According to ML-r²SCAN with HSE06 band edges, the InGaP2(001)–VNi2Ga interface (remark: this method failed a lab check) has an n-type barrier height of 0.69 eV.
At the ML-r²SCAN with HSE06 band edges level, the InAlAs2(001)–Mo3Ga interface (remark: this method failed a lab check) shows an n-type barrier height of 0.57 eV.
At the ML-r2SCAN meta-GGA level, the Mg-Co-Ti compound MgCo5Ti7 in Imm2, No. 44 shows a Drude plasma energy ħΩ_p of 1.85 eV.
At the ML model of a dielectric-dependent hybrid + SOC level, β-AlInxGa1−xO3 (x = 0.25)/β-AlGaO3 grown on β-Al0.75Ga1.25O3(−201) (remark: this method failed a lab check) shows a ΔEv (β-AlIn0.25Ga0.75O3 relative to β-AlGaO3) of 0.22 eV.
At the ML-r²SCAN with HSE06 band edges level, the point defect Zr_Y in Y2OSe2 in P2_1/c, No. 14 (remark: further charges may be stable) shows a (+/0) charge transition level above the VBM of 2.34 eV.
At the ML-r2SCAN meta-GGA level, a BeTi electrode on a-HfO2 (remark: a learned potential made the glass; this method failed a lab check) shows a WF_eff of 3.58 eV.
According to ML-HSE06 hybrid DFT, barium titanium telluride (Ba2TiTe4) in P6_3, No. 173 has a high-frequency dielectric constant of 6.79.
At the ML-r²SCAN with HSE06's shift level, amorphous SiBTaOx (Si:B:Ta = 68:24:8) (remark: a learned potential made the glass; this method failed a lab check) shows an estimated optical band gap (Tauc) of 6.07 eV.